Al3CuGeAs5 (No. 21) / ML-DFT-r2SCAN / formation energy: -0.33 eV/atom
HfSnAlGe (I-4m2) / ML-DFT-r2SCAN / formation energy: -0.18 eV/atom
Hg2In18Ti12Hf21 (No. 186) / ML-DFT-r2SCAN / formation energy: -0.26 eV/atom
Pd9NbTi2 (No. 123) / ML-DFT-r2SCAN / formation energy: -0.53 eV/atom
Cr5Nb2W2O18 (P42nm) / ML-r2SCAN+U / formation energy: -2.49 eV/atom
PdSe (No. 63) / ML-rev-vdW-DF2 / formation energy: -0.28 eV/atom
Ga2Fe3TeIr3 (No. 119) / ML-DFT-r2SCAN / formation energy: -0.15 eV/atom
AlPdSiAs2S (No. 4) / ML-r2SCANh / formation energy: -0.51 eV/atom